Machine-learning estimates, not calculations

| crystal | method | remark | work of interfacial separation [J m⁻²] |
|---|---|---|---|
| HfTe₅(010) with a Fe(110) overlayer | ML-predicted r2SCAN+rVV10 | - | 1.38 |
| Ag₂BaGeS₄(001) with a SrSi₆N₈(100) overlayer | ML-predicted r2SCAN+rVV10 | - | 1.34 |
| Na₂HgO₂(001) with a HoMg(100) overlayer | ML-predicted r2SCAN+rVV10 | this method failed a lab check: work of separation | 2.48 |
| cubic La(111) with a SrHg(110) overlayer | ML-predicted r2SCAN+rVV10 | - | 1.42 |
| Au(100) with a Pt₂Si₃(101̄0) overlayer | ML-predicted r2SCAN+rVV10 | - | 2.37 |
| In₆WO₁₂(0001) with a Ta₂N(0001) overlayer | ML-predicted r2SCAN+rVV10 | this method failed a lab check: work of separation | 3.53 |
| Ca₂Pt₃O₈(0001) with a Hf₂Ge(112) overlayer | ML-predicted r2SCAN+rVV10 | this method failed a lab check: work of separation | 4.12 |
| Tm₂O₂S(0001) with a Nb(110) overlayer | ML-predicted r2SCAN+rVV10 | this method failed a lab check: work of separation | 2.34 |